Estimated by a model fitted to DFT

## o-hafnium dioxide (Pca21), C(Hf)–Ta(Hf)
surrogate HSE results
remark: shallow levels aren't counted
transition level ε(-5/-7) measured from the VBM: 5.81 eV